Values estimated by a neural network for real and hypothetical materials.

[ML-r²SCAN] amorphous Si0.89Y0.11O0.816N0.753 (remark: a learned potential made the glass): static dielectric constant = 7.7
[ML-r²SCAN] LuRuB4 in Pbam, (101) surface: workfunction = 3.96 eV
[ML-HSE] CaNa2SiO4 in No. 7, V_O⁰, O-rich: formation enthalpy = 5.92 eV
[ML-r²SCAN] Ga2Th in No. 191, (10-12) surface: workfunction = 3.61 eV
[ML-r²SCAN] AlMn5Ti3 in No. 12: predicted energy gap = 0.00 eV
[ML-r2SCAN+rVV10] LaZn3CoAg5P in P4/nmm: E_f = -0.21 eV atom⁻¹
[ML-r²SCAN] cubic antiperovskite Na3OI: bulk modulus = 33.6 GPa
[ML-r2SCAN+rVV10] GaAuTe2 in No. 121, temp. 300 K: lattice thermal conductivity without isotope scattering = 1.99 W m⁻¹ K⁻¹
[ML-r²SCAN] ZrW2 on Ge(001): interface energy = 0.19 J m-2
[ML-r²SCAN] C12H8O14Sr2 in No. 2: Tr(κ_L)/3 of the isotopically pure material at 300 K (BTE, r2SCAN functional) = 1.91 W m⁻¹ K⁻¹
[ML-r²SCAN] molybdenum in cobalt at 750 K: free energy of grain boundary segregation = -0.28 eV
[ML-DD-RSH-CAM] double perovskite YSr2SbO6, S_O (remark: further charges may be stable): (0/1+) thermodynamic transition level above the valence band edge = 2.32 eV
[ML-r2SCAN+rVV10] TaN (100) [Fm-3m]/BiSe2 (10-1) [C2/m] stack (remark: this method failed a lab check): work of interfacial separation = 1.82 J m-2
[ML-r2SCAN with HSE06 band edges] CdSr2O2Br2 in No. 12, V_Br (remark: further charges may be stable): (0/1+) thermodynamic transition level above the valence band edge = 3.49 eV
[ML-r²SCAN] HgAg3 in No. 10: bulk modulus = 91 GPa
[ML-r2SCAN with HSE06's shift] amorphous B0.7Ge0.3O1.12N0.354 (remark: a learned potential made the glass; this method failed a lab check): predicted Tauc band gap = 4.70 eV